Estimates from a network trained on simulations for possibly hypothetical materials

We ran ML-r²SCAN on the Ga–V antisite pair in V2GaSiIr4 (space group P-3m1) (charge: 0) and found that its formation energy of a close antisite pair is 0.68 eV.

We ran ML-r²SCAN on the Hf–Sb antisite pair in HfTiSb (space group P4/nmm) (charge: 0) and found that its formation energy of a close antisite pair is 2.72 eV.

We ran ML-r²SCAN+rVV10 on the Ge–Lu antisite pair in Lu2CuGeAsS3 (space group P-1) (charge: 0) and found that its formation energy of a close antisite pair is 2.12 eV.

We ran ML-r²SCAN on the Br–S antisite pair in TbSBr (space group P4/nmm) (charge: 0) and found that its formation energy of a close antisite pair is 1.07 eV.

When Ag and B on each other's sites in AgBS2 (space group R3c) (charge: 0) is calculated with ML-r²SCAN, the formation energy of a close antisite pair is 2.40 eV.

When the Y–Sn antisite pair in YCu4Sn (space group F-43m) (charge: 0) is calculated with ML-r²SCAN, the formation energy of a close antisite pair is 0.55 eV.

When Ba and Ca on each other's sites in Ba2CaAl6O12 (space group R-3) (charge: 0) is calculated with ML-r²SCAN, the formation energy of a close antisite pair is 1.96 eV.

We ran ML-r²SCAN on Si and Ti on each other's sites in Ti4SiC2 (space group Cmcm) (charge: 0) and found that its formation energy of a close antisite pair is 4.42 eV.

We ran ML-r²SCAN on Mg and Zn on each other's sites in MgZn2N2 (space group P-3m1) (charge: 0) and found that its formation energy of a close antisite pair is 0.84 eV.

We ran ML-r²SCAN+rVV10 on the Ba–Rb antisite pair in Rb4Ba2SnP4 (space group Cc) (charge: 0) and found that its formation energy of a close antisite pair is 0.19 eV.

We ran ML-r²SCAN on the Mg–S antisite pair in MgS3O8 (space group C2/c) (charge: 0) and found that its formation energy of a close antisite pair is 2.33 eV.

When the C–Bi antisite pair in Y4CBi2 (space group I4/mmm) (charge: 0) is calculated with ML-r²SCAN, the formation energy of a close antisite pair is 3.85 eV.

We ran ML-r²SCAN+rVV10 on the Sb–Y antisite pair in YSbSe3 (space group R3m) (charge: 0) and found that its formation energy of a close antisite pair is -0.14 eV.

When Al and Ti on each other's sites in ScTiAl (space group Imma) (charge: 0) is calculated with ML-r²SCAN, the formation energy of a close antisite pair is 0.53 eV.

We ran ML-r²SCAN on the U–Ge antisite pair in UAu4Ge2 (space group Cmmm) (charge: 0) and found that its formation energy of a close antisite pair is 2.19 eV.

When the N–H antisite pair in C11H7N5 (space group Cc) (charge: 0) is calculated with ML-r²SCAN, the formation energy of a close antisite pair is 0.25 eV.